Within ML-r2SCAN meta-GGA, palladium dioxide (PdO2) (Pbcn, orthorhombic) is found to have a static relative permittivity of 21.9.

Within ML-r2SCAN meta-GGA, NaHSeO3 (P212121, orthorhombic) is found to have a static relative permittivity of 5.71.

Within ML-r2SCAN meta-GGA, ReSbO6 (R-3, rhombohedral) is found to have a static relative permittivity of 43.6.

Y2TaTi2Ag9S14 (P4/mmm) was studied in ML-r2SCAN and PBEsol+U, where its static relative permittivity equals 14.5.